orthorhombic Cr2 O4 Sn1 (Imma, orthorhombic), missing O atom, at the chemical potential limit most favorable to the defect
functional: ML-r²SCAN with HSE06 band edges
remark: further charges may be stable
defect formation enthalpy with the Fermi energy at midgap: 1.74 eV